Output of a DFT surrogate for materials that may not exist (not calculations):

A (101̄)-oriented surface of PbTiO₃ (lead titanium oxide) (space group P2₁/m) was studied in an ML model of the study of adsorption in HSE06+D4 (starting from r²SCAN's structures), where its ΔE_ads(NH₂) at the HSE06-D4 level equals 1.4 eV. Na₆ZnO₄ (space group P4₂/nmc) was studied in ML-r2SCAN, where its mean κ_lat at 300 K with no phonon–isotope scattering (r2SCAN phonon BTE) equals 3.1 W/(m·K). the InAlAs (In fraction 0.875)/Zn₀.₃₁₂₅Cd₀.₆₈₇₅S₀.₄₃₇₅Se₀.₅₆₂₅ heterojunction (substrate: InP(110)) was studied in ML-HSE06+SOC (remark: this method failed a lab check), where its electron barrier from the first layer into the second layer equals 0.0 eV. Within ML-r2SCAN, Hf8O15 (space group R3c) (at 300 K) is found to have an isotopically pure κ_ph of 2.6 W/(m·K). Within ML-HSE06+SOC, the CdSSe (Se fraction 0.8125)/GaAsSb (Sb fraction 0.5625) heterojunction (substrate: InAs(001)) (remark: this method failed a lab check) is found to have a hole barrier from the first layer into the second layer of -1.4 eV. ZrAu₄Se₃Br₂ (space group C222₁) was studied in ML-HSEsol, where its static dielectric constant κ equals 8. a CaAl₂P₂O₇(101̄1) slab (space group R32) (from the bulk band edges) was studied in ML-r2SCAN, where its E_vac − E_VBM equals 6.2 eV. Within ML-r2SCAN, K₇NaNb₈O₁₆F₁₆ (space group P1) is found to have a bulk modulus K of 47 GPa.